# Neural-network predictions for materials that may not exist

Within an ML model of a dielectric-dependent hybrid + spin-orbit coupling, the LaSc0.5Lu0.5O3–SrHf0.5Ti0.5O3 heterointerface, coherently strained to (001)-oriented SrTiO3 (remark: this method failed a lab check) is found to have a hole barrier from the first layer into the second of 0.62 eV.
A boron antisite on the carbon site in MgB2C2 [I4/mcm] (in the growth that favours it most) was studied in ML-r²SCAN with HSE06 band edges (remark: further charges may be stable), where its formation energy with Fermi level in mid gap equals 1.94 eV.